Surrogate-model predictions

surrogate r2SCAN+rVV10 run on cubic HoTl(111) grown on antiperovskite Ti3InN(111) finished: work of separation = 2.64 J/m²
surrogate r2SCAN+rVV10 run on ilmenite-type CaSnO3(01-12) grown on orthorhombic RuAs2(001) finished: work of separation = 1.71 J/m²
surrogate r2SCAN+rVV10 run on cubic CdTe(110) grown on tetragonal MnF2(100) finished: work of separation = 0.44 J/m²
surrogate r2SCAN+rVV10 run on tetragonal TiAlN2(001) [rock salt (100)] grown on orthorhombic HfTe5(010) finished: work of separation = 0.97 J/m²
surrogate r2SCAN+rVV10 run on tetragonal Zr2Si(101) grown on tetragonal FeNi(001) finished: work of separation = 3.4 J/m²
surrogate r2SCAN+rVV10 run on hexagonal Pr(0001) grown on cubic SrCl2(111) (remark: this method failed a lab check: work of separation) finished: work of separation = 0.45 J/m²
surrogate r2SCAN+rVV10 run on body-centered tetragonal In(110) grown on cubic RbH(110) (remark: this method failed a lab check: work of separation) finished: work of separation = 0.69 J/m²
surrogate r2SCAN+rVV10 run on film of Mg(0001) on Ca-ended CaTiO3(010) (remark: this method failed a lab check: a work of adhesion's change between two substrates) finished: work of separation = 0.74 J/m²
surrogate r2SCAN+rVV10 run on hexagonal Ti(0001) grown on cubic LaPt2(110) finished: work of separation = 4.01 J/m²
surrogate r2SCAN+rVV10 run on P6/mmm AlB2(0001) on P63/mmc WSe2(0001) (remark: this method failed a lab check: work of separation) finished: work of separation = 0.33 J/m²
surrogate r2SCAN+rVV10 run on cubic MgAu(111) grown on tetragonal NbPd3(001) finished: work of separation = 2.92 J/m²
surrogate r2SCAN+rVV10 run on orthorhombic NiGe(001) grown on rhombohedral KTbS2(0001) (remark: this method failed a lab check: work of separation) finished: work of separation = 0.32 J/m²
surrogate r2SCAN+rVV10 run on half-Heusler YPtSb(110) grown on cubic BaO(100) finished: work of separation = 1 J/m²
surrogate r2SCAN+rVV10 run on P4/nmm HfSiS(001) on 4H SiC(11-20) (remark: this method failed a lab check: work of separation) finished: work of separation = 0.32 J/m²
surrogate r2SCAN+rVV10 run on P63/mmc Tb(0001) on P42/mnm MgF2(110) (remark: this method failed a lab check: work of separation) finished: work of separation = 0.94 J/m²
surrogate r2SCAN+rVV10 run on 413 MAX phase AlTi4N3(0001) grown on fcc Ni(110) finished: work of separation = 5.65 J/m²